Learned estimates of DFT results for real and hypothetical materials.

Crystal & Space group & System & Functional & Remark & Result \\
\hline
ScZnIn & P-62c & - & ML-r²SCAN & - & permittivity at 633 nm (ε1) -1 \\
Mn$_{2}$GaMg & Pmmm, orthorhombic & - & ML-r²SCAN & - & Poisson ratio 0.21 \\
Sr2PbTe3 & Immm & - & ML-r2SCAN+rVV10 & - & distance to the next valence band 0.26 eV \\
BaAg$_{2}$Te$_{2}$S$_{6}$ & P$\bar{1}$, triclinic & - & ML-r2SCAN + SOC & - & valence spin splitting coefficient α 0.000 eV Å \\
InGa$_{8}$Ni$_{4}$W$_{3}$ & Cmcm, orthorhombic & - & ML-r²SCAN & - & lowest plasmon 17 eV \\
SrRe$_{2}$O$_{8}$ & P$\bar{3}$m1, trigonal & - & ML-r2SCAN+rVV10 shifted to the HSE06 gap & - & efficiency of an ideal solar cell 0.5 μm thick by direct absorption 0 % \\
LaBi$_{2}$Au$_{2}$O$_{4}$Te$_{2}$ & I4/mmm, tetragonal & - & ML-r2SCAN+rVV10 & - & hydrostatic bulk modulus 66 GPa \\
BaYAuTeS2 & Cmcm & - & ML-HSE06 & - & predicted least direct gap with spin-orbit coupling 1.5 eV \\
Ag (111) deposited on ζ-Fe2N-structured W$_{2}$C (101) & - & - & ML-r2SCAN+rVV10 & this method failed a lab check & contact angle 6 degrees \\
Sr$_{2}$S$_{3}$Ge$_{4}$Al & P$\bar{4}$m2, tetragonal & - & ML-r²SCAN & - & transverse sound speed 2.6 km/s \\
MoTe$_{2}$ & P6$_{3}$/mmc, hexagonal & W$_{Mo}$ defect & ML-r2SCAN+rVV10 with HSE06 band edges & further charges may be stable & transition level below conduction band (+1/0) 1.2 eV \\
NbNi$_{2}$Au$_{2}$ & C2/m, monoclinic & - & ML-r²SCAN & - & states at Fermi level 0.51 per eV per atom \\
ScTi5Ni4Pd2 & Cmcm & - & ML-r²SCAN & - & interband ε2 (3 eV) 18 \\
Gd$_{3}$NiSi$_{2}$ & Pnma, orthorhombic & - & ML-r²SCAN & - & universal anisotropy index 0.28 \\
BaGe$_{4}$Se$_{6}$ & Pnnm, orthorhombic & - & ML-r2SCAN+rVV10 and r2SCAN & - & strongest infrared line's intensity 479 km/mol \\
SrNi$_{2}$P$_{4}$ & Fddd, orthorhombic & - & ML-r²SCAN & - & interband ε2 (1.5 eV) 12 \\
CaIr$_{2}$InSn & P4/nmm, tetragonal & - & ML-r²SCAN & - & hydrostatic bulk modulus 119 GPa \\
CaMgWF$_{7}$ & P2$_{1}$/c, monoclinic & - & ML-r2SCAN+U shifted to the HSE06 gap & - & Abbe number 70 \\
Mg$_{6}$RhAl$_{2}$ & P$\bar{6}$2m, hexagonal & - & ML-r²SCAN & - & Poisson ratio 0.25 \\
In$_{6}$Ge$_{4}$O$_{17}$ & P2/c, monoclinic & - & ML-DD-r2SCANH with spin-orbit coupling & - & excess of the least direct gap over the band gap by DD-r2SCANH 0.01 eV \\
CdBeSe$_{2}$ & Pmc2$_{1}$, orthorhombic & - & ML-r²SCAN & - & largest clamped film e31f 0.15 C/m² \\
Nb$_{12}$Te$_{3}$Sb & Pmmm, orthorhombic & - & ML-r²SCAN & - & reflectance (450 nm) 58 % \\
NaFe$_{2}$Se$_{4}$ClO$_{15}$ & Pmn2$_{1}$, orthorhombic & - & ML-r2SCAN+U and HSE06 & - & largest longitudinal g 70 mV m/N \\
AuP$_{3}$ & Im$\bar{3}$, cubic & - & ML-r2SCANh & - & density 6.5 g/cm³ \\